# Output of a DFT surrogate

non-crystalline Ta<sub>2</sub>O<sub>5</sub>-Al<sub>2</sub>O<sub>3</sub> (molar ratio 69:31) | ML-HSE06 (remark: a learned potential made the glass) | estimated band gap including tail states 4.71 eV
non-crystalline Te<sub>70</sub>Ge<sub>22</sub>Sb<sub>8</sub> | ML-r²SCAN+D3 (remark: a learned potential made the glass) | estimated electronic gap not counting tail states 0.91 eV
amorphous Sb12Si8Ge5Te75 | ML-r²SCAN+D3 (remark: a learned potential made the glass) | estimated electronic gap not counting tail states 0.97 eV
non-crystalline SiO<sub>2</sub>-La<sub>2</sub>O<sub>3</sub>-Ta<sub>2</sub>O<sub>5</sub> (molar ratio 74.2:16.4:9.4) | ML-HSE06 (remark: a learned potential made the glass) | estimated band gap including tail states 5.48 eV